Estimated by a model fitted to DFT

- polar orthorhombic HfO2, vacancy-assisted Fe on Hf sites (with V_Hf) in the -5 charge state: estimated r2SCAN activation energy for migration 2.35 eV
- GaSb, +2 state of the interstitial Ru atom, zinc-blende: estimated HSE06 hopping barrier for long-range diffusion 1.03 eV
- GeO2 (space group P42/mnm), Mo migration by the interstitial mechanism, rutile, charge +4: ML-estimated r2SCAN migration barrier 1.83 eV
- ZnSe (space group F-43m), In(i) with charge +3, zinc-blende: surrogate r2SCAN rate-limiting migration barrier 1.29 eV
- SnO2 (space group P42/mnm), Y migration by the vacancy mechanism, rutile, on Sn's site, paired with a vacancy of Sn, charge -5: ML-predicted r2SCAN migration enthalpy 2.74 eV
- YOF (space group R-3m), Pd migration by the interstitial mechanism, rhombohedral, charge +1: ML-predicted HSE06 migration barrier 1.66 eV
- MgO, As interstitial, q = +1, rock-salt: surrogate HSE06 energy barrier for diffusion (excluding formation) 1.1 eV
- GaP (space group F-43m), migration of interstitial tantalum, zinc-blende, charge +5: ML-HSE06 long-range migration barrier 2.64 eV
- SiGe (space group F-43m), interstitial Br atoms, q = +3, ordered zinc-blende: ML-predicted r2SCAN migration enthalpy 1.96 eV
- Ga2O3 (space group C2/m), phosphorus migration by the interstitial mechanism, β-phase, charge +1: estimated r2SCAN migration energy 0.81 eV
- SiC, Ni_C bound to a nearest-neighbour C vacancy, q = 0, 4H: ML-estimated r2SCAN hopping barrier for long-range diffusion 4.4 eV
- YF3, diffusing Re interstitials [+2], orthorhombic: ML-estimated r2SCAN kinetic barrier to long-range diffusion 1.86 eV
- wurtzite AlN, Te_N + V_N complex [-2]: surrogate HSE06 long-range migration barrier 5.08 eV
- bixbyite scandium oxide (space group Ia-3), vanadium diffusing interstitially, 1+ charge state: ML-r2SCAN migration barrier 1.83 eV
- θ-Al2O3, mobile interstitial N in charge state +1: estimated r2SCAN migration barrier 1.52 eV
- HfSiO4, +2 state of Co on interstitial sites, zircon-type: ML-predicted r2SCAN hopping barrier for long-range diffusion 0.51 eV
- TiN (space group Fm-3m), Al hopping via vacancies, rock-salt, on N's site, paired with a vacancy of N: ML-estimated r2SCAN kinetic barrier to long-range diffusion 3.92 eV
- TaC, Re_Ta bound to a nearest-neighbour Ta vacancy, rock-salt: estimated r2SCAN migration barrier 4.85 eV
- tetragonal ZrO2, N_O bound to a nearest-neighbour O vacancy in the +1 charge state: estimated r2SCAN migration barrier 1.76 eV
- GaAs, mobile interstitial O, q = 0, zinc-blende: ML-r2SCAN activation energy for migration 1.91 eV
- Si3N4 (space group P63/m), migration of interstitial zinc, β-phase, charge 0: ML-estimated r2SCAN kinetic barrier to long-range diffusion 0.13 eV
- LiTaO3 (space group R3c), Fe_int in the 0 charge state, rhombohedral: estimated r2SCAN energy barrier for diffusion (excluding formation) 0.87 eV
- BeO (space group P63mc), chlorine migration by the vacancy mechanism, wurtzite, on O's site, paired with a vacancy of O, charge -1: estimated r2SCAN migration barrier 5.57 eV
- Hf0.5Zr0.5O2 in hafnia's polar orthorhombic form, with Hf and Zr in alternate (001) planes, Ag interstitial, q = 0: ML-HSE06 migration barrier 1.17 eV